Estimates, from a fitted model

Mn(NaO)2 sample notes — ML-estimated linear coefficient of thermal expansion should be 24.5 10⁻⁶/K.